## trigonal RbCoZnH6 (P312, #149)
ML-r²SCAN results
electron effective mass: 1.28 mₑ

## non-crystalline Si-Zr-Ba-O (cation ratio Si:Zr:Ba = 62:20:18)
ML-r2SCAN with HSE06's shift results
remark: a learned potential made the glass; this method failed a lab check
predicted Tauc gap energy E_T: 5.87 eV